Estimates, from a fitted model

Columns: ML-estimated volume per atom [Å³]; ML-estimated enthalpy of formation from the elements [eV/atom]; ML-estimated melting temperature [kelvin]; ML-estimated Debye temperature [K]
BeSb | 19.03, -0.03, 1165, 361
Rb8CuRu4Cl22 | 26.8, -1.5, 694, 163
KSiO₂Pb₅ | 25.6, -0.68, 809, 138
InBiCl₆ | 28.4, -1.1, 601, 155
Na₄Co₃P₄H₁₈S₆O₁₈ | 11.26, -1.4, 673, 375
KSC₄Cl₉O₃ | 22.6, -0.69, 294, 168
SrLaMnReO₆ | 12.94, -2.7, 1750, 382
SrB2C2O8 | 11.04, -2.3, 1067, 502
Rb₂BaGaCl₇ (space group Imma) | 30.2, -2.2, 801, 172
TeH₄C₄O₁₀ | 11.43, -1.1, 474, 277
Ba₃SrRe₂O₉ | 15.08, -2.6, 1810, 343
Mn₃Sb₄H₂Pb₂O₁₆ (space group P2₁/c) | 12.25, -1.6, 1325, 377
FeMnCl₅ | 23.9, -1.2, 662, 213
CeTe₄MoBr₂ | 31.1, -0.9, 1003, 146
LiIn(RuO3)2 | 10.83, -1.5, 1451, 453
Na₁₂Fe₂Si₃Ag₂S₁₆ | 21.8, -1.1, 988, 274
Sn₇Co₃ (space group Im-3m) | 19.05, -0.10, 1092, 308
Rb3Be3Re3As10 | 23.1, -0.30, 1298, 225
V₂SeF₁₄ | 14.44, -2.4, 337, 224
Ba₂AlSbO₅ | 16.93, -2.8, 1594, 319
Bi₃RuCl₃ | 28.1, -0.62, 743, 144
RbLaCr2S8 (space group Pbcn) | 23.9, -1.1, 1183, 240
Pd2Sc2Si4O13 | 11.55, -2.9, 1741, 555
GaMo₄Se₀.₄₈S₇.₅₂ | 17.96, -0.9, 1626, 364